Properties predicted by machine learning (not simulated directly):

When orthorhombic CaLaAuS3 (space group Pnma) is calculated with ML-r2SCAN+rVV10, the isochoric specific heat at 298 K is 0.296 J/(g K). We ran ML-r²SCAN on orthorhombic GaWN3 (space group Ama2) and found that its isochoric specific heat at 298 K is 0.301 J/(g K). When orthorhombic K2CuVSe4 (space group Fddd) is calculated with ML-r2SCAN+rVV10, the isochoric specific heat at 298 K is 0.371 J/(g K). We ran ML-r2SCAN+U on Ca4MnCl10 (space group I4/m) and found that its isochoric specific heat at 298 K is 0.626 J/(g K). When trigonal Ca4ZnGeS6 (space group P321) is calculated with ML-r²SCAN, the isochoric specific heat at 298 K is 0.565 J/(g K). When trigonal GdVOSe2 (space group P-3) is calculated with ML-r²SCAN, the isochoric specific heat at 298 K is 0.298 J/(g K). We ran ML-r²SCAN on rhombohedral Sr3Be2Cu6Sb6N4 (space group R3m) and found that its isochoric specific heat at 298 K is 0.320 J/(g K). When monoclinic Er3Al5Te12 (space group C2/m) is calculated with ML-r²SCAN, the isochoric specific heat at 298 K is 0.218 J/(g K). When triclinic Y5B2Te12 (space group P1) is calculated with ML-r2SCAN+U, the isochoric specific heat at 298 K is 0.222 J/(g K). We ran ML-r²SCAN on NaInGeO4 (space group I-4) and found that its isochoric specific heat at 298 K is 0.491 J/(g K). When melilite-type Nd2Be2SiO7 is calculated with ML-r²SCAN, the isochoric specific heat at 298 K is 0.453 J/(g K). When monoclinic GaSi2GeSe6 (space group P21/c) is calculated with ML-r2SCAN+rVV10, the isochoric specific heat at 298 K is 0.343 J/(g K). We ran ML-r²SCAN on rhombohedral Sr6ScAl(GaO3)6 (space group R-3) and found that its isochoric specific heat at 298 K is 0.483 J/(g K). When rhombohedral GaAu(BO3)2 (space group R-3) is calculated with ML-r2SCAN+U, the isochoric specific heat at 298 K is 0.403 J/(g K). We ran ML-r2SCAN+rVV10 on monoclinic Ba2YAg5S6 (space group C2/m) and found that its isochoric specific heat at 298 K is 0.301 J/(g K). We ran ML-r²SCAN on tetragonal Zr2RuPdBi2 (space group I-42d) and found that its isochoric specific heat at 298 K is 0.178 J/(g K).